Estimates for ideal, clean interfaces

Pm-3m BaNbO3(100) on P63/mmc Os(10-10) was studied in surrogate r²SCAN+rVV10, where its interface separation energy equals 2.9 J/m2.
Within surrogate r²SCAN+rVV10, the cubic SrMg(100)/body-centered cubic Na(110) interface is found to have an interface separation energy of 0.74 J/m2.
P4/nmm CaHI(001) on Pnma Ca2Ge(001) was studied in surrogate r²SCAN+rVV10, where its interface separation energy equals 0.33 J/m2.
the hexagonal Tc(10-10)/β-Ta2N(10-10) interface was studied in surrogate r²SCAN+rVV10, where its interface separation energy equals 4.53 J/m2.
the tetragonal NbAs(101)/rhombohedral perovskite CsGeI3(11-20) interface was studied in surrogate r²SCAN+rVV10 (remark: this method failed a lab check: work of separation), where its interface separation energy equals 0.64 J/m2.
Within surrogate r²SCAN+rVV10, the tetragonal CuAl2(101)/TaN(10-11) [P-6m2] interface is found to have an interface separation energy of 3.25 J/m2.
Within surrogate r²SCAN+rVV10, the cubic AlAs(110)/orthorhombic MoO3(100) interface is found to have an interface separation energy of 0.94 J/m2.
Within surrogate r²SCAN+rVV10, the hexagonal WC(10-10)/hexagonal HfB2(10-11) interface is found to have an interface separation energy of 4.33 J/m2.
P63/mmc Pt2B(0001) on R-3c LaAlO3(10-14) was studied in surrogate r²SCAN+rVV10 (remark: this method failed a lab check: work of separation), where its interface separation energy equals 1.36 J/m2.
the cubic Mo3Ge(100)/cubic OsSi(100) interface was studied in surrogate r²SCAN+rVV10 (remark: this method failed a lab check: work of separation), where its interface separation energy equals 5.24 J/m2.
P213 CoSi(110) on I41/amd Mo2N(001) was studied in surrogate r²SCAN+rVV10, where its interface separation energy equals 3.26 J/m2.
Within surrogate r²SCAN+rVV10, the Li(110)/CeO2(111) (fluorite structure) interface (remark: this method failed a lab check: a work of adhesion's change between two substrates) is found to have a work of interfacial separation per unit area of 2.08 J/m2.
Within surrogate r²SCAN+rVV10, the hexagonal Ti2GaC(0001)/orthorhombic HfTe5(021) interface is found to have an interface separation energy of 2.66 J/m2.
the chalcopyrite CaGeN2(001)/orthorhombic Bi2GeO5(100) interface was studied in surrogate r²SCAN+rVV10, where its interface separation energy equals 2.84 J/m2.
Pnma ZrGe(001) on P21/m Pt6Si5(001) was studied in surrogate r²SCAN+rVV10, where its interface separation energy equals 2.79 J/m2.
Within surrogate r²SCAN+rVV10, the cubic TiRu(110)/orthorhombic CoB(001) interface is found to have an interface separation energy of 4.63 J/m2.